Rough figures, taken from calculations and perturbed at random

1. tetragonal SrTiO3 (space group I4/mcm), Mg_Ti substitutional defect adjacent to the Sc-on-Ti substitution: approximate HSE06 (remark: sensitive to the host's soft mode; the perfect host can distort, which the reference lacks; Mg_Ti–Sc_Ti(0) has rearranged away from the named sites; the host may rearrange around Mg_Ti–Sc_Ti(0); the host may rearrange around Mg_Ti(0)) binding energy associated with Mg_Ti(0) + Sc_Ti(-1) + h⁺ → Mg_Ti–Sc_Ti(0) -0.61 eV
2. zinc-blende SiGe (space group F-43m), Si vacancy beside a V_Si vacancy, an ordered alloy: approximate HSE06 (remark: v_Si–v_Si(0) can rearrange into a lower defect; v_Si–v_Si can rearrange into a lower defect) neutral complex dissociation energy 0.73 eV
3. α-quartz SiO2, C on Si's site next to interstitial K: approximate HSE06 binding energy of the neutral pair 2.55 eV
4. bixbyite In2O3, Ga on the In site next to a missing In atom: approximate HSE06 complex binding energy with E_F at the conduction band's bottom -0.03 eV
5. zinc-blende InP, complex of S on the P site and interstitial H: approximate HSE06 charge-neutral pair binding energy 0.16 eV
6. 4H-SiC (space group P63mc), Be on Si's site next to interstitial H: approximate HSE06 energy gain upon Be_Si(-1) + H_i(+1) → Be_Si–H_i(0) 1.86 eV
7. monoclinic HfO2, first-neighbour pair formed by C on the O sublattice and one Ta atom in place of a host Hf atom: approximate HSE06 energy released by the reaction C_O(-2) + Ta_Hf(0) → C_O–Ta_Hf(-2) 0.45 eV
8. fluorite CaF2, vacancy of Ca next to a vacancy of F: approximate HSE06 binding energy (positive if they attract) (v_Ca(-2) + v_F(+1) → v_Ca–v_F(-1)) 1.38 eV
9. θ-Al2O3, Hf_Al substitutional defect directly beside a vacancy on the Al sublattice: approximate HSE06 fixed-charge binding energy (q = +1) 0.6 eV
10. MgO (space group Fm-3m), B_Mg-Li_Mg complex: approximate HSE06 charge-conserving binding energy for B_Mg(+1) + Li_Mg(-1) → B_Mg–Li_Mg(0) 1.27 eV
11. rutile GeO2, Ga substituting for Ge with N on the O sublattice as its nearest neighbour: approximate HSE06 binding energy (positive if they attract) (Ga_Ge(-1) + N_O(0) → Ga_Ge–N_O(-1)) -0.26 eV
12. diamond-cubic Ge, nearest-neighbour configuration of Bi occupying one Ge site and N occupying one Ge site: approximate HSE06 binding energy of the 0 complex 1.11 eV